compound; space group; method; phonon contribution to the Helmholtz free energy (T = 50 K) [meV atom⁻¹]
monoclinic Hf2MgCdIn4O12; C2/m; ML-DFT (r2SCAN); 60.6
cubic barium terbium iron oxide (Ba2TbFeO6); Fm-3m; ML-r2SCAN+U; 53.7
monoclinic manganese bismuth sulfide (Mn2Bi2S5); P21/c; ML-DFT (r2SCAN); 29.3
rhombohedral iron scandium oxide (Fe15ScO24); R-3; ML-r2SCAN+U; 67.5